# Neural-network predictions for known or invented materials (not calculations)

When Na2CdBr4 (No. 62) is calculated with ML-r2SCAN, the elastic constant C66 is 6.8 GPa.
We ran ML-r2SCAN+U on Cr3Se2SO12 (C2) and found that its elastic constant C66 is 52.0 GPa.
When KSr2Ta2NbO10 (P-1) is calculated with ML-r2SCAN, the elastic constant C66 is 48.2 GPa.
When Y8Zr7ScZnCu3 (No. 1) is calculated with ML-r2SCAN, the elastic constant C66 is 33.8 GPa.